Output of a DFT surrogate for known or invented materials (not calculations).

Calculations on Cu(111) on bixbyite-structured In2O3(110) with ML-r2SCAN+rVV10 with HSE06 band edges yield a Φ_Bn of 0.00 eV.
Calculations on Sb(0001) on KCl(110) with ML-r2SCAN+rVV10 with HSE06 band edges yield a Φ_Bn of 3.51 eV.
Calculations on RuAl(110) on CaTiO3(001) with ML-r2SCAN+rVV10 with HSE06 band edges yield a Φ_Bn of 0.22 eV.
With ML-r2SCAN+rVV10 with HSE06 band edges, we obtain for Sb(0001) on MoO3(100) a Φ_Bn of 0.42 eV.
With ML-r2SCAN+rVV10 with HSE06 band edges, we obtain for TiN(001) on Y2Si2O7(110) a Φ_Bn of 1.72 eV.
Calculations on Na(110) on MgO(110) (rock salt structure) with ML-r2SCAN+rVV10 with HSE06 band edges yield a Φ_Bn of 2.39 eV.
Calculations on Cu(111) on SrF2(111) (fluorite structure) with ML-r2SCAN+rVV10 with HSE06 band edges yield a Φ_Bn of 3.70 eV.
With ML-r2SCAN+rVV10 with HSE06 band edges, we obtain for RuAl(110) on 4H-structured SiC(11−20) a Φ_Bn of 1.63 eV.
With ML-r2SCAN+rVV10 with HSE06 band edges, we obtain for NiAl(110) on Ca-terminated CaSnO3(010) a Φ_Bn of 0.24 eV.
Calculations on Al(111) on BaWO4(101) (scheelite structure) with ML-r2SCAN+rVV10 with HSE06 band edges yield a Φ_Bn of 1.71 eV.
Calculations on NiAl(110) on YAlO3(001) with ML-r2SCAN+rVV10 with HSE06 band edges yield a Φ_Bn of 3.33 eV.
With ML-r2SCAN+rVV10 with HSE06 band edges, we obtain for Pd(001) on Ti-ended CaTiO3(010) (orthorhombic perovskite structure) a Φ_Bn of 1.00 eV.
Calculations on Al3Sc(111) on LaGaO3(120) (orthorhombic perovskite structure) with ML-r2SCAN+rVV10 with HSE06 band edges yield a Φ_Bn of 1.81 eV.
With ML-r2SCAN+rVV10 with HSE06 band edges, we obtain for Ni(001) on CaZrO3(001) a Φ_Bn of 1.85 eV.
With ML-r2SCAN+rVV10 with HSE06 band edges, we obtain for Au(001) on CaCO3(10−14) (calcite structure) a Φ_Bn of 4.36 eV.
With ML-r2SCAN+rVV10 with HSE06 band edges, we obtain for Fe(110) on KBr(110) a Φ_Bn of 1.80 eV.
With ML-r2SCAN+rVV10 with HSE06 band edges, we obtain for CuAu(101) on Al-ended LiAlO2(101) (γ-LiAlO2 structure) a Φ_Bn of 3.50 eV.
Calculations on Fe(110) on Li2SiO3(100) with ML-r2SCAN+rVV10 with HSE06 band edges yield a Φ_Bn of 2.76 eV.
With ML-r2SCAN+rVV10 with HSE06 band edges, we obtain for Be(0001) on PbWO4(101) (scheelite structure) a Φ_Bn of 2.37 eV.
With ML-r2SCAN+rVV10 with HSE06 band edges, we obtain for CuPd(110) on α-silicon nitride-structured Si3N4(10−10) a Φ_Bn of 4.29 eV.
Calculations on AgMg(110) on LaInO3(010) with ML-r2SCAN+rVV10 with HSE06 band edges yield a Φ_Bn of 1.45 eV.
Calculations on TiAl(101) on SnO2(101) with ML-r2SCAN+rVV10 with HSE06 band edges yield a Φ_Bn of -0.37 eV.
With ML-r2SCAN+rVV10 with HSE06 band edges, we obtain for Sn(100) on NaF(001) (rock salt structure) a Φ_Bn of 4.16 eV.
Calculations on Sr(111) on BeO(10−10) (wurtzite structure) with ML-r2SCAN+rVV10 with HSE06 band edges yield a Φ_Bn of 3.74 eV.